These calculated values have been blurred a little, so none is exact.

Within approximate DFT-HSE06, the transition level above valence band (+3/+2) for Cl on C's site in 4H-SiC (P63mc) comes to 2.33 eV.
With approximate DFT-HSE06, the transition level above valence band (0/-1) for an yttrium-on-lanthanum substitution next to a hafnium-on-lanthanum substitution in A-La2O3 is about 4.98 eV.
The transition level above valence band (+6/+1) obtained with approximate DFT-r2SCAN for a scandium-on-gallium substitution next to a phosphorus-on-nitrogen substitution in alpha-GaN (remark: P_N–Sc_Ga(+6) can rearrange into a lower defect; P_N–Sc_Ga(+6) may not be converged) is -0.91 eV.
The approximate DFT-HSE06 data give the transition level above valence band (0/-2) for interstitial hydrogen next to a boron-on-germanium substitution in zinc-blende Si0.5Ge0.5 (chemically ordered alloy) as about 1.4 eV.
